Estimated by a model fitted to DFT

Q: What does estimated r2SCAN+rVV10 give for Pm-3m YPd3(111) on P63mc MoN(11-20)?
A: The ideal work of separation (W_sep) is 3.48 J/m^2.

Q: What does estimated r2SCAN+rVV10 give for TaN-terminated tungsten carbide-type TaN (10−11) covered by Ca (001) (remark: this method has passed no lab check, and failed one on pairs that react)?
A: The separation work is 2.64 J/m^2.